Surrogate-model predictions

* Pnma IrGe(001) on Pbcn Rh2O3(100): surrogate r²SCAN+rVV10 (remark: this method failed a lab check: work of separation) work of separation W$_{sep}$ 2.2 J m-2
* P6$_4$22 TaSi$_2$(10$\bar{1}$0)/P6$_3$/mmc Ta$_2$GaC(0001) interface: surrogate r²SCAN+rVV10 work of separation W$_{sep}$ 4.3 J m-2
* P4/mmm NbRu(101) on R-3m PdCoO2(01-12): surrogate r²SCAN+rVV10 work of separation W$_{sep}$ 3.6 J m-2
* Fm$\bar{3}$m La(110)/Fd$\bar{3}$m YRh$_2$(110) interface: surrogate r²SCAN+rVV10 work of separation W$_{sep}$ 3.3 J m-2
* I4/mmm Pt$_2$Si(101)/P2$_1$2$_1$2 Pd$_7$Se$_4$(010) interface: surrogate r²SCAN+rVV10 work of separation W$_{sep}$ 2.3 J m-2
* F-43m NbRuSb(110) on R-3c NdAlO3(10-14): surrogate r²SCAN+rVV10 work of separation W$_{sep}$ 1.6 J m-2
* P6$_3$/mmc Tm(10$\bar{1}$0)/Pm$\bar{3}$m TmMg(100) interface: surrogate r²SCAN+rVV10 work of separation W$_{sep}$ 2.3 J m-2
* Sb(0001) on TaB(111) (CrB structure): surrogate r²SCAN+rVV10 (remark: this method has passed no lab check, and failed one on pairs that react) work of separation W$_{sep}$ 1.5 J m-2
* P6$_3$/mmc Tb(10$\bar{1}$0)/Pnma IrGe(001) interface: surrogate r²SCAN+rVV10 work of separation W$_{sep}$ 4 J m-2
* Imm2 Cu2SnTe3(010) on R-3c GaF3(10-14): surrogate r²SCAN+rVV10 (remark: this method failed a lab check: work of separation) work of separation W$_{sep}$ 0.5 J m-2
* Fd$\bar{3}$m MgAl$_2$O$_4$(111)/R$\bar{3}$m Ba$_3$V$_2$O$_8$(0001) interface: surrogate r²SCAN+rVV10 work of separation W$_{sep}$ 2.3 J m-2
* Pm$\bar{3}$m NbIr$_3$(100)/Pnma Sr$_2$Si(001) interface: surrogate r²SCAN+rVV10 (remark: this method failed a lab check: work of separation) work of separation W$_{sep}$ 3.1 J m-2
* Pnma NiSi(001)/Pnma Ca$_2$Sn(100) interface: surrogate r²SCAN+rVV10 (remark: this method failed a lab check: work of separation) work of separation W$_{sep}$ 2 J m-2
* I-42d AgGaSe2(101) on P63mc InN(11-20): surrogate r²SCAN+rVV10 work of separation W$_{sep}$ 1 J m-2
* Pnma Co$_2$Si(101)/Fm$\bar{3}$m Pd(100) interface: surrogate r²SCAN+rVV10 work of separation W$_{sep}$ 4.3 J m-2
* Pm$\bar{3}$m HoRh(110)/Fm$\bar{3}$m CaF$_2$(111) interface: surrogate r²SCAN+rVV10 (remark: this method failed a lab check: work of separation) work of separation W$_{sep}$ 0.7 J m-2
* P6$_3$/mcm Zr$_5$Si$_3$(10$\bar{1}$0)/Fd$\bar{3}$m TiW(110) [bcc (110)] interface: surrogate r²SCAN+rVV10 work of separation W$_{sep}$ 4.7 J m-2
* rutile-structured IrO$_2$(110) covered by Al(111): surrogate r²SCAN+rVV10 (remark: this method has passed no lab check, and failed one on pairs that react) work of separation W$_{sep}$ 3.5 J m-2
* P4/mbm Ta$_3$B$_2$(110)/P6$_3$/mcm Ti$_5$Si$_3$(10$\bar{1}$0) interface: surrogate r²SCAN+rVV10 work of separation W$_{sep}$ 4.6 J m-2
* monazite-structured LaPO$_4$(010) covered by Cd(0001): surrogate r²SCAN+rVV10 (remark: this method failed a lab check: a work of adhesion's change between two substrates) work of separation W$_{sep}$ 0.4 J m-2
* Fm$\bar{3}$m PbSe(111)/Fm$\bar{3}$m KCl(100) interface: surrogate r²SCAN+rVV10 work of separation W$_{sep}$ 0.2 J m-2
* Fd$\bar{3}$m ZnAl$_2$O$_4$(100)/Fm$\bar{3}$m MgS(100) interface: surrogate r²SCAN+rVV10 work of separation W$_{sep}$ 1.4 J m-2
* P6$_3$/mmc Ru(10$\bar{1}$0)/P$\bar{3}$m1 CaCd$_2$P$_2$(10$\bar{1}$1) interface: surrogate r²SCAN+rVV10 (remark: this method failed a lab check: work of separation) work of separation W$_{sep}$ 2.4 J m-2
* Ccce AuSn$_4$(110)/P$\bar{3}$m1 SrMg$_2$Sb$_2$(10$\bar{1}$1) interface: surrogate r²SCAN+rVV10 (remark: this method failed a lab check: work of separation) work of separation W$_{sep}$ 0.7 J m-2